Al2CS (I-42d, #122) by ML-r2SCAN -> electronic permittivity by r2SCAN 6.15
NZP-type SrZr4(PO4)6 by ML-r2SCAN -> electronic permittivity 2.89
Zn2Si5O12 (I4/mmm) by ML-HSE06, on the structure from r²SCAN0 -> electronic permittivity in HSE06 2.36
ZnGa2Te3S (P1, #1) by ML-r²SCAN and r²SCAN+rVV10 -> electronic permittivity 8.2
W2TeSe3 (P3m1) by ML-HSE06 -> electronic permittivity 12.2
SrCaMgBr6 (P-31c, #163) by ML-r²SCAN and r²SCAN+rVV10 -> electronic permittivity 3.08
Cs4SiTe4SO6 (P2_1, #4) by ML-r2SCAN -> electronic permittivity 3.76
C16H32O4 (P-1, #2) by ML-HSE06 -> electronic permittivity 2.31
BaMgCaF6 (P-31c, #163) by ML-HSE06 -> electronic permittivity 1.96
BeCa2Si3As6 (I-42d) by ML-r2SCAN -> electronic permittivity by r2SCAN 10.3
C19H12O2S (P-1, #2) by ML-r2SCAN -> electronic permittivity by r2SCAN 3.38
PtWSe4 (Cm, #8) by ML-r2SCAN -> electronic permittivity by r2SCAN 12.3
CrVMoO7 (P-1, #2) by ML-HSE06 -> electronic permittivity 3.88
C13H9F4I2NOS (P2_1, #4) by ML-PBEsol+U -> electronic permittivity 2.96
SrNi5Ta2O2N6 (P1, #1) by ML-r2SCAN -> electronic permittivity 10.1
Ba2Cu(OH)6 (P21/c) by ML-HSE06, on the structure from r²SCAN+U -> electronic permittivity 2.98
V2O5 (I4/m) by ML-r2SCAN -> electronic permittivity 5.54
K2O (Cmmm, #65) by ML-HSE06 -> electronic permittivity 2.77
MgMn2O4 (Cm) by ML-HSE06 -> electronic permittivity 4.57
BaPaF7 (P2_1/m, #11) by ML-HSE06 -> electronic permittivity 2.46
CoPtF6 (R-3) by ML-r2SCAN -> electronic permittivity 3.48
In5P3S3 (Pmm2, #25) by ML-r²SCAN and PBEsol+U -> electronic permittivity 7.72
AlVO4 (C2/m, #12) by ML-r2SCAN -> electronic permittivity by r2SCAN 4.79
GaRhZrO5 (Pbam) by ML-HSE06 -> electronic permittivity 4.95